Estimated by a model fitted to DFT

{"compound": "Si2N2O", "space_group": "Cmc21", "system": "Zn migration by the interstitial mechanism, orthorhombic, charge +1", "method": "surrogate r2SCAN", "long-range migration barrier [eV]": 0.4}
{"compound": "zinc-blende ZnTe", "system": "Zn-site Sn with an adjacent Zn vacancy with charge 0", "method": "ML-predicted r2SCAN", "migration barrier [eV]": 1.56}
{"compound": "bulk 2H-WS2", "system": "B on W's site next to Cl on S's site", "method": "estimated HSE06", "complex binding energy for total charge -1 [eV]": 1.72}
{"compound": "monoclinic HfO2", "system": "first-neighbour pair formed by the La-on-Hf substitution and Mo occupying one Hf site", "method": "ML-estimated HSE06", "binding energy at E_F = the host's own trapped hole's level [eV]": -0.06}
{"compound": "HfZrO4", "space_group": "Pc", "system": "Si on Zr's site next to Ta on Hf's site, an ordered alloy", "method": "ML-HSE06", "remark": "shallow levels aren't counted", "transition level above valence band (-3/-4) [eV]": 5.36}
{"compound": "zinc-blende AlAs", "space_group": "F-43m", "system": "Mg_Al-Fe_i complex", "method": "ML-estimated HSE06", "complex binding energy for total charge 0 [eV]": 0.61}
{"compound": "β-Si3N4", "system": "Br_N-V_N pair", "method": "ML-predicted HSE06", "binding energy of the pair in charge state -3 [eV]": 1.86}
{"compound": "zinc-blende ZnS", "system": "Ga on the S site next to an I_S substitution", "method": "ML-estimated HSE06", "binding energy at E_F = mid-gap [eV]": 0.63}